Surrogate-model predictions for materials that may not exist

Ti3Zn4F (space group P-6m2); ML-DFT (r2SCAN); estimated band gap Eg 0.00 eV